Estimates for ideal, clean interfaces

{"formula": "PbI2(0001) grown on YSF(10-10)", "xc": "surrogate r²SCAN+rVV10", "ideal work of separation [J/m²]": 0.16}
{"formula": "Fm-3m ThN(100) on Pm-3m ZrRu(100)", "xc": "surrogate r²SCAN+rVV10", "ideal work of separation [J/m²]": 3.41}
{"formula": "Pnma Ca2SiO4(010) on Pcca BiGaO3(001)", "xc": "surrogate r²SCAN+rVV10", "ideal work of separation [J/m²]": 1.25}
{"formula": "film of Al3Sc(111) on CaZrO3(001)", "xc": "surrogate r²SCAN+rVV10", "remark": "this method failed a lab check: a work of adhesion's change between two substrates", "ideal work of separation [J/m²]": 1.29}